ML-DFT-r2SCAN predicts that Ca5Al2In in I4/mcm, #140 has a reflectivity for light of wavelength 633 nm of 62 %.
ML-DFT-r2SCAN predicts that Mn3Nb12Cr32W in C2 has a reflectivity for light of wavelength 633 nm of 61 %.